Surrogate-model predictions

- monoclinic HfO2, S replacing an O atom next to a Be_i interstitial: ML-estimated HSE06 charge-neutral pair binding energy 0.45 eV